Estimated by a model fitted to DFT

According to ML-predicted r2SCAN+rVV10, tetragonal GeO2(101) on a corundum-type Mg4Nb2O9(0001) substrate has a work of separation (WoS) of 1.04 J m-2.
According to ML-predicted r2SCAN+rVV10, marcasite-type CuSe2(010) on a fcc Cu(100) substrate has a work of separation (WoS) of 1.64 J m-2.
At the ML-predicted r2SCAN+rVV10 level, Pnma PdSi(111) on Pm-3m LuPd(100) shows a work of separation (WoS) of 3.57 J m-2.
According to ML-predicted r2SCAN+rVV10, cubic HoTe(100) on a cubic Nb3Pt(110) substrate has a work of separation (WoS) of 2.39 J m-2.
At the ML-predicted r2SCAN+rVV10 level, I4/m Hf5Te4(100) on F-43m YPtSb(110) (remark: this method failed a lab check: work of separation) shows a work of separation (WoS) of 1.2 J m-2.
At the ML-predicted r2SCAN+rVV10 level, rhombohedral GeSb2Te4(0001) on a monoclinic HfSe3(001) substrate shows a work of separation (WoS) of 0.3 J m-2.
According to ML-predicted r2SCAN+rVV10, cubic HoTl(110) on a cubic AuZn(110) substrate has a work of separation (WoS) of 2.22 J m-2.
According to ML-predicted r2SCAN+rVV10, Be(0001) deposited on ScN(001) (remark: this method failed its lab check) has an interfacial cleavage energy of 1.35 J m-2.
At the ML-predicted r2SCAN+rVV10 level, AlB2-type YSi2(10-10) on a cubic CdTe(100) substrate (remark: this method failed a lab check: work of separation) shows a work of separation (WoS) of 0.45 J m-2.
At the ML-predicted r2SCAN+rVV10 level, half-Heusler DyNiSb(110) on an orthorhombic GeS(100) substrate shows a work of separation (WoS) of 1.07 J m-2.
At the ML-predicted r2SCAN+rVV10 level, NaCl-type ThSe(100) on a cubic YB6(111) substrate shows a work of separation (WoS) of 1.52 J m-2.
At the ML-predicted r2SCAN+rVV10 level, β-Ta2N(10-10) on a tetragonal Mo5Ge3(101) substrate shows a work of separation (WoS) of 4.5 J m-2.
At the ML-predicted r2SCAN+rVV10 level, tetragonal BaNb7O9(001) on a cubic YSb(100) substrate shows a work of separation (WoS) of 1.45 J m-2.
At the ML-predicted r2SCAN+rVV10 level, orthorhombic CaAg(001) on an orthorhombic Sb2S3(100) substrate (remark: this method failed a lab check: work of separation) shows a work of separation (WoS) of 1.33 J m-2.
At the ML-predicted r2SCAN+rVV10 level, Cd(0001) deposited on IrO2(110) (remark: this method has passed no lab check, and failed one on pairs that react) shows an interfacial cleavage energy of 1.8 J m-2.
According to ML-predicted r2SCAN+rVV10, Cr(110) deposited on TiO2-terminated BaTiO3(001) (remark: this method failed a lab check: a work of adhesion's change between two substrates) has an interfacial cleavage energy of 2.39 J m-2.